Machine-learning estimates, not calculations

estimated r2SCAN+rVV10 predicts that ThIr5(11-21) covered by YbPd(110) has a work of separation W_sep of 3 J/m².
estimated r2SCAN+rVV10 gives NbRuSb(110) covered by Ba3SnO(110) (remark: this method failed a lab check: work of separation) a work of separation W_sep of 1.3 J/m².
estimated r2SCAN+rVV10 gives P21/m ZrTe3(001) on Pnma Co2Si(101) a work of separation W_sep of 1.6 J/m².
estimated r2SCAN+rVV10 gives NbBO4(110) covered by MgF2(101) a work of separation W_sep of 1.4 J/m².
estimated r2SCAN+rVV10 gives cubic GeTe(100) covered by SnO2(110) a work of separation W_sep of 1.2 J/m².
estimated r2SCAN+rVV10 gives the Ni(001)–V-terminated V3Si(111) interface (remark: this method has passed no lab check, and failed one on pairs that react) a work of separation W_sep of 4.8 J/m².
estimated r2SCAN+rVV10 predicts that Zr(10-11) covered by Nb5Ge3(110) has a work of separation W_sep of 3.7 J/m².
estimated r2SCAN+rVV10 predicts that CoSi2(110) covered by ZrMo2(111) has a work of separation W_sep of 4.6 J/m².
estimated r2SCAN+rVV10 predicts that Mg(0001) covered by Cu3Al(021) has a work of separation W_sep of 2 J/m².
estimated r2SCAN+rVV10 gives PaIr3(100) covered by InTe(100) a work of separation W_sep of 2.6 J/m².
estimated r2SCAN+rVV10 predicts that K(111) covered by YIr2(100) has a work of separation W_sep of 1.4 J/m².
estimated r2SCAN+rVV10 predicts that Sr2Si(001) covered by Ir2Si(100) (remark: this method failed a lab check: work of separation) has a work of separation W_sep of 2.6 J/m².
estimated r2SCAN+rVV10 gives NiAl(110) covered by Nb3B2(100) a work of separation W_sep of 4.1 J/m².
estimated r2SCAN+rVV10 predicts that Zr5Al3C(10-10) covered by Ag(111) has a work of separation W_sep of 2.5 J/m².
estimated r2SCAN+rVV10 predicts that ZnSb2O6(101) covered by LaRu2(111) (remark: this method failed a lab check: work of separation) has a work of separation W_sep of 3 J/m².
estimated r2SCAN+rVV10 predicts that LaOF(101) covered by CsICl2(11-20) has a work of separation W_sep of 0.3 J/m².
estimated r2SCAN+rVV10 predicts that Hf2Si(211) covered by ScSb(100) has a work of separation W_sep of 1.9 J/m².
estimated r2SCAN+rVV10 gives TaB(010) covered by TiB2(10-11) a work of separation W_sep of 4.9 J/m².
estimated r2SCAN+rVV10 predicts that rhombohedral CuAlO2(01-12) covered by Cu3AsS4(110) has a work of separation W_sep of 0.4 J/m².
estimated r2SCAN+rVV10 predicts that PtCoO2(0001) covered by ScRh3(110) has a work of separation W_sep of 5.2 J/m².
estimated r2SCAN+rVV10 predicts that I4/m Ta4N5(100) on Fddd TiSi2(001) has a work of separation W_sep of 3.2 J/m².
estimated r2SCAN+rVV10 predicts that Fm-3m Yb(110) on I4/mmm MoSi2(001) has a work of separation W_sep of 2.4 J/m².
estimated r2SCAN+rVV10 gives the CuPd(110)–YAlO3(001) interface (remark: this method failed a lab check: a work of adhesion's change between two substrates) a work of separation W_sep of 1.5 J/m².
estimated r2SCAN+rVV10 gives TiAl3(112) covered by Nb2AlC(0001) a work of separation W_sep of 4.2 J/m².